Estimates for ideal, clean interfaces

Q: What does ML-estimated r²SCAN+rVV10 give for a film of LaZn5 (0001) on Li3P (0001) (remark: this method failed a lab check: work of separation)?
A: The interfacial work of separation is 1.15 J m⁻².

Task: estimate the ML-estimated r²SCAN+rVV10 result for Pm-3m Ti3AlN(110) on P4132 Nb3Al2C(110).
Answer: interfacial work of separation 4.22 J m⁻²

Task: estimate the ML-estimated r²SCAN+rVV10 result for Cmcm Fe3Al2Si4(010) on Ama2 Sr2SnS4(100) (remark: this method failed a lab check: work of separation).
Answer: interfacial work of separation 1.51 J m⁻²

Task: estimate the ML-estimated r²SCAN+rVV10 result for a film of Pd (110) on NaRhO2 (10-14) (remark: this method failed a lab check: work of separation).
Answer: interfacial work of separation 1.77 J m⁻²